Estimates from a network trained on simulations for materials that may not exist (not simulated directly)

cubic KH(110) on cubic CaF2(110) by ML-r2SCAN+rVV10 => dipole-induced potential shift at the interface -0.06 eV